formula, symmetry, theory, estimated band gap [eV]
Bi25O38, P1, ML-HSE, 1.4
Sc17TiMo3O36, P1, ML-HSE, 1.6